HfVO4 (I4_1/a)
functional: ML-r²SCAN
conduction-band effective mass: 2.52 m₀

Al3SiCN3 (P3m1)
functional: ML-r²SCAN
conduction-band effective mass: 0.41 m₀